Surrogate-model predictions

- monoclinic ZrO2, complex of Te on the O site and W at a Zr site: estimated HSE06 (remark: shallow levels aren't counted) thermodynamic +6/+4 level above the valence band 0.79 eV
- diamond, substitutional Te on the C sublattice beside B substituting for C: estimated HSE06 (remark: shallow levels aren't counted) transition level above valence band (+1/0) 4.09 eV
- baddeleyite-type HfO2, Ca atom occupying a Hf site next to P on the O site: ML-HSE06 (remark: shallow levels aren't counted) +3/+1 ionization level above the VBM 2.4 eV
- 2H-WS2 (space group P63/mmc), Ti_W substitutional defect adjacent to interstitial O: ML-HSE06 (remark: shallow levels aren't counted) position of the -1/-2 level above the VBM 0.8 eV
- zinc-blende ZnS, Ge at a site normally held by Zn as a nearest neighbour of Ti on the Zn sublattice: estimated HSE06 (remark: shallow levels aren't counted) energy of the +4/+3 transition above the valence band top 0.45 eV
- tetragonal SnO, substitutional C on the O sublattice next to Te at an O site: surrogate HSE06 (remark: shallow levels aren't counted) +1/0 ionization level above the VBM 0.24 eV
- hexagonal BN, complex of Be on the B site and La replacing a B atom: ML-estimated HSE06 (remark: shallow levels aren't counted) thermodynamic 0/-1 level above the valence band 2.55 eV
- cubic Y2O3, complex of Mg at an Y site and a N atom at an interstitial site: surrogate HSE06 (remark: shallow levels aren't counted) E(+1/0) − E_VBM 2.24 eV
- β-Si3N4 (space group P63/m), nearest-neighbour configuration of substitutional Zr on the Si site and substitutional B on the Si site: ML-HSE06 (remark: shallow levels aren't counted) location of ε(-1/-2) above the valence band edge 4.94 eV
- α-Al2O3 (space group R-3c), first-neighbour pair formed by substitutional C on the O site and one Cl atom in an interstitial position: estimated HSE06 (remark: shallow levels aren't counted) E(+3/+2) − E_VBM 2.28 eV
- wurtzite GaN, C on Ga's site next to Ca on Ga's site: ML-estimated HSE06 (remark: shallow levels aren't counted) ε(+1/0) above the valence band maximum 0.83 eV
- crystalline InGaZnO4, with Ga and Zn ordered in rows, substitutional Al on the Zn site paired with substitutional Te on the O site at nearest-neighbour distance: surrogate HSE06 (remark: shallow levels aren't counted) ε(+5/+3) above the valence band maximum 0.09 eV
- α-quartz SiO2 (space group P3221), Y at a Si site next to a V_Si vacancy: surrogate HSE06 (remark: shallow levels aren't counted) location of ε(-2/-3) above the valence band edge 6.2 eV
- zinc-blende GaSb (space group F-43m), C on Sb's site next to interstitial vanadium (V, which isn't a vacancy): ML-estimated DFT-HSE06 (remark: shallow levels aren't counted) transition level ε(0/−) measured from the VBM 0.74 eV
- wurtzite AlN, Y replacing an Al atom next to Zn at an Al site: surrogate HSE06 (remark: shallow levels aren't counted) location of ε(0/-1) above the valence band edge 1.02 eV
- Hf0.5Zr0.5O2 in hafnia's polar orthorhombic form, with Hf and Zr in alternate (001) planes, B on Hf's site next to interstitial Na: ML-predicted HSE06 (remark: shallow levels aren't counted) energy of the +2/+1 transition above the valence band top 0.62 eV
- zircon-type O4SiZr, defect pair of a substitutional Ga impurity at the Zr site and an interstitial vanadium atom: ML-predicted DFT-HSE06 (remark: shallow levels aren't counted) transition level above valence band (-1/-2) 5.7 eV
- anatase (TiO2), single P atom replacing O next to substitutional Ag on the Ti site: ML-HSE06 (remark: shallow levels aren't counted) transition level above valence band (+6/+4) 1.06 eV
- In0.5Ga0.5As, with In and Ga in alternate (001) planes (the real alloy is mostly random), substitutional As on the Ga sublattice beside an Ag_In substitution: estimated HSE06 (remark: shallow levels aren't counted) +1/0 ionization level above the VBM 0.06 eV
- 4H-SiC (space group P63mc), Mo on the C site next to a vacancy on the C site: ML-predicted HSE06 (remark: shallow levels aren't counted) ε(+1/0) referenced to the valence band edge 1.69 eV
- zinc-blende BAs, first-neighbour pair formed by Ca on the B sublattice and C on the As sublattice: estimated HSE06 (remark: shallow levels aren't counted) ε(-1/-2) above the valence band maximum 1.29 eV
- cassiterite (SnO2), C substituting for O next to the Ca-on-Sn substitution: ML-predicted HSE06 (remark: shallow levels aren't counted) thermodynamic +2/0 level above the valence band 2.45 eV
- zinc-blende GaP, Hf_Ga-Nb_Ga pair: surrogate HSE06 (remark: shallow levels aren't counted) ε(+3/+2) referenced to the valence band edge 0.22 eV
- SiGe, ordered as zinc blende (the real alloy is random), Pt at a site normally held by Si directly beside the Ge monovacancy: surrogate HSE06 (remark: shallow levels aren't counted) ε(-1/-2) referenced to the valence band edge 0.74 eV
- fluorite CaF2, nearest-neighbor pair of a Li_i interstitial and a chromium atom at an interstitial site: ML-predicted HSE06 (remark: shallow levels aren't counted) ε(+4/+3) referenced to the valence band edge 1.71 eV
- bulk 2H-MoS2, nearest-neighbor pair of an extra, interstitial C atom and interstitial Be: estimated HSE06 (remark: shallow levels aren't counted) position of the +1/0 level above the VBM 0.84 eV
- wurtzite ZnO, La on Zn's site next to a vacancy of Zn: estimated HSE06 (remark: shallow levels aren't counted) position of the +1/0 level above the VBM 0.44 eV
- alpha-quartz GeO2 (space group P3121), Br substituting for O adjacent to a vacant O site: ML-predicted HSE06 (remark: shallow levels aren't counted) ε(+1/0) above the valence band maximum 4.77 eV
- antiferrodistortive SrTiO3, substitutional B on the Ti sublattice next to Y at a Ti site: estimated HSE06 (remark: shallow levels aren't counted) ε(-1/-2) referenced to the valence band edge 0.73 eV
- bulk 2H-WSe2, Na on W's site next to Nb on W's site: ML-HSE06 (remark: shallow levels aren't counted) thermodynamic charge transition level (+1/0) from the valence band 0.06 eV
- hexagonal La2O3, As on the O sublattice in the first coordination shell of a single K interstitial: ML-estimated HSE06 (remark: shallow levels aren't counted) +6/+4 level, VBM-referenced 1.65 eV
- Si2N2O (space group Cmc2_1), substitutional Na on the Si site next to a vanadium interstitial defect: ML-estimated HSE (remark: shallow levels aren't counted) acceptor ionization energy (0/-1) 2.9 eV